Approximate values from a learned model for materials that may not exist (not simulated directly).

Q: What does an ML model of the study of a defect (r2SCAN+rVV10, against HSE06's band edges) give for a Ni interstitial defect (Ni_i) in rhombohedral As2SeTe2 [R-3m] (remark: further charges may be stable)?
A: The defect's formation energy in mid-gap, under the growth that favours it is 1.30 eV.

Q: What does ML-r2SCAN with HSE06 band edges give for a substitutional Th impurity at the Ti site (Th_Ti) in orthorhombic GeO8Ti3 [C222] (in the growth that favours it most) (remark: further charges may be stable)?
A: The formation energy with Fermi level in mid gap is 2.38 eV.

Q: What does an ML model of the study of a defect (r2SCAN, against HSE06's band edges) give for a H interstitial defect (H_i) in orthorhombic GaO2PZn2 [Cmc2_1] (remark: further charges may be stable)?
A: The defect's formation energy in mid-gap, under the growth that favours it is 0.84 eV.

Task: estimate the ML-r2SCAN+rVV10 with HSE06 band edges result for a substitutional Ca impurity at the Rb site (Ca_Rb) in orthorhombic Cs8Rb8S7Se [Pnma] (in the growth that favours it most) (remark: further charges may be stable).
Answer: formation energy with Fermi level in mid gap -0.10 eV

Task: estimate the ML model of the study of a defect (r2SCAN+rVV10, against HSE06's band edges) result for a Co interstitial defect (Co_i) in monoclinic Ag2GeHgSe2Te2 [C2] (remark: further charges may be stable).
Answer: defect's formation energy in mid-gap, under the growth that favours it 1.48 eV

Task: estimate the ML model of the study of a defect (r2SCAN, against HSE06's band edges, with one trapped carrier's self-interaction removed) result for a Te interstitial defect (Te_i) in rhombohedral In3IrO6 [R-3] (remark: further charges may be stable).
Answer: defect's formation energy in mid-gap, under the growth that favours it 5.40 eV

Q: What does ML-r2SCAN with HSE06 band edges give for Sr vacancy in Sr4Si2O7F2 [P21/c] (in the growth that favours it most) (remark: further charges may be stable)?
A: The formation energy with Fermi level in mid gap is 0.22 eV.

Task: estimate the ML-r2SCAN with HSE06 band edges result for a Sr vacancy (V_Sr) in tetragonal Se2SrZn [I-42d] (in the growth that favours it most) (remark: further charges may be stable).
Answer: formation energy with Fermi level in mid gap 0.27 eV

Task: estimate the ML-r2SCAN+rVV10 with HSE06 band edges result for a H interstitial defect (H_i) in orthorhombic Cs2Cu2STe [Pmmn] (in the growth that favours it most) (remark: further charges may be stable).
Answer: formation energy with Fermi level in mid gap 1.41 eV

Task: estimate the ML model of the study of a defect (r2SCAN, against HSE06's band edges) result for a K interstitial defect (K_i) in cubic MoN4Zn3 [I-43m] (remark: further charges may be stable).
Answer: defect's formation energy in mid-gap, under the growth that favours it 5.66 eV

Q: What does ML-r2SCAN with HSE06 band edges give for S vacancy in HgSc2S4 [Pm] (in the growth that favours it most) (remark: further charges may be stable)?
A: The formation energy with Fermi level in mid gap is 1.13 eV.

Q: What does ML-r2SCAN with HSE06 band edges give for a Cd interstitial defect (Cd_i) in monoclinic Ca3P14Si8 [P2_1/c] (in the growth that favours it most) (remark: further charges may be stable)?
A: The formation energy with Fermi level in mid gap is 1.91 eV.